Estimates, from a fitted model

Columns: ML-estimated band gap E_g [eV]; ML-estimated static dielectric constant ε(0); ML-estimated high-frequency permittivity; ML-estimated θ_D [K]
GePTl 0.47, 20.8, 15.8, 219
Na9TaSn2Se2O15 4.1, 8.9, 2.87, 369
monoclinic Ir0.08Os0.92SbS (P2_1/c, monoclinic) 1.0, 23.1, 15.6, 357
BaIrO2.96S0.04 0.26, 22.0, 10.3, 306
Sr2Al4V2Se2O11 2.5, 8.9, 3.54, 400
Zn3P0.12As1.88 1.0, 17.8, 12.9, 274
Mg4Zn2WSeS7 2.2, 10.5, 5.7, 330
KTiAsS5 1.5, 18.4, 6.1, 243
tetragonal Pt0.8Ir0.2O2 (P4_2/mnm, tetragonal) 0.9, 12.7, 10.1, 382
Mo2PbS2O11 3.0, 18.2, 4.11, 287
KI0.99P0.01 5.8, 5.00, 2.66, 129
tetragonal Cu0.25Ni0.75O (P4_2/mmc, tetragonal) 2.0, 12.0, 5.9, 483
monoclinic Rb2Cr4SiO9 (P2_1, monoclinic) 2.8, 9.1, 3.60, 467
NaScV2O7 2.9, 10.5, 3.74, 426
hexagonal RbSe (P-6m2, hexagonal) 1.8, 6.2, 3.32, 151
Tl3Si(NO3)F6 3.7, 10.9, 2.83, 166
SrCoSF 1.2, 14.2, 5.9, 319
SbTeIr 0.64, 22.8, 17.8, 299
Si3Ni3PdS11 1.4, 9.3, 7.2, 288
RbCu0.8Ag0.2ZrS3 1.4, 37.2, 6.8, 250
ScSbSe3 1.0, 34.0, 10.7, 207
MgSc2O4 5.9, 12.9, 3.60, 677
Ba2Sm0.75Ho0.25InSe5 2.2, 15.7, 6.0, 206
monoclinic LiNd2SbO6 (P2_1/c, monoclinic) 4.4, 18.4, 3.92, 428
P42/mnm RbAg5O3 1.6, 9.1, 5.2, 166
P-3m1 Zn(BeAs)2 1.2, 18.0, 10.9, 385
Al3Rb4Se14 2.2, 8.0, 4.81, 157
cubic Zn0.8Ca0.2Se2 (Pa-3, cubic) 1.8, 15.4, 8.3, 250
InP0.29Sb0.71 0.28, 16.1, 13.5, 222
SrGeS2O 3.8, 8.9, 3.98, 286
Ca3WN4 2.8, 12.3, 4.92, 389
Fm-3m Cs2Ti0.61Sn0.39Br6 1.9, 7.6, 3.45, 118